Al3Sc(111) bonded to Ta2O5(110); ML-r²SCAN+rVV10 (remark: this method failed a lab check); work of separation 1.23 J/m²
La(001) on LaAlO3(10−14) (rhombohedral perovskite structure); ML-r²SCAN+rVV10 (remark: this method failed a lab check); work of separation 1.57 J/m²
W(110) bonded to OsO2(110); ML-r²SCAN+rVV10 (remark: this method failed a lab check); work of separation 3.90 J/m²
Cu3Au(111) on ZrSiO4(101) (zircon structure); ML-r²SCAN+rVV10 (remark: this method failed a lab check); work of separation 1.03 J/m²
Zn(0001) bonded to Nb-terminated Nb2AlC(0001); ML-r²SCAN+rVV10 (remark: this method failed a lab check); work of separation 3.51 J/m²
TiAl(101) bonded to LiCl(001); ML-r²SCAN+rVV10 (remark: this method failed a lab check); work of separation 0.34 J/m²
Pd(001) bonded to Ga-terminated Ti2GaC(0001); ML-r²SCAN+rVV10 (remark: this method failed a lab check); work of separation 4.41 J/m²
Cu(001) bonded to CaMoO4(112); ML-r²SCAN+rVV10 (remark: this method failed a lab check); work of separation 0.79 J/m²
Rh(001) bonded to KCl(110); ML-r²SCAN+rVV10 (remark: this method failed a lab check); work of separation 0.68 J/m²
TiN(001) bonded to Ti-terminated Ti5Si3(10−11); ML-r²SCAN+rVV10 (remark: this method failed a lab check); work of separation 2.15 J/m²
TiN(001) bonded to C-terminated Ti3AlC(111); ML-r²SCAN+rVV10 (remark: this method failed a lab check); work of separation 2.69 J/m²
Ir(001) bonded to Si-terminated Mo3Si(110); ML-r²SCAN+rVV10 (remark: this method failed a lab check); work of separation 5.17 J/m²
Pt(001) on VN(110) (rock salt structure); ML-r²SCAN+rVV10 (remark: this method failed a lab check); work of separation 3.66 J/m²
Ru(0001) bonded to MoC(10−11); ML-r²SCAN+rVV10 (remark: this method failed a lab check); work of separation 4.57 J/m²
Rh(111) bonded to O-terminated PdCoO2(0001); ML-r²SCAN+rVV10 (remark: this method failed a lab check); work of separation 3.14 J/m²
CoAl(110) bonded to Ta2Si(101); ML-r²SCAN+rVV10 (remark: this method failed a lab check); work of separation 4.07 J/m²
Pt3Sn(111) bonded to TaB(111); ML-r²SCAN+rVV10 (remark: this method failed a lab check); work of separation 3.94 J/m²
Pb(001) bonded to MgAl2O4(001); ML-r²SCAN+rVV10 (remark: this method failed a lab check); work of separation 0.37 J/m²
Cu(001) bonded to Mo-terminated Mo2B(001); ML-r²SCAN+rVV10 (remark: this method failed a lab check); work of separation 4.14 J/m²
RuAl(110) bonded to Si2N2O(110); ML-r²SCAN+rVV10 (remark: this method failed a lab check); work of separation 2.11 J/m²
Li(110) bonded to YF3(010); ML-r²SCAN+rVV10 (remark: this method failed a lab check); work of separation 0.47 J/m²
Zn(0001) bonded to Si-terminated W5Si3(110); ML-r²SCAN+rVV10 (remark: this method failed a lab check); work of separation 1.61 J/m²
Cu3Au(111) on OsO2(110) (rutile structure); ML-r²SCAN+rVV10 (remark: this method failed a lab check); work of separation 1.83 J/m²
Al3Sc(111) bonded to Ca-terminated CaZrO3(010); ML-r²SCAN+rVV10 (remark: this method failed a lab check); work of separation 1.17 J/m²